Na-doped Ti at 800 K was studied in ML-DFT-r2SCAN, where its grain boundary segregation free energy equals -0.25 eV.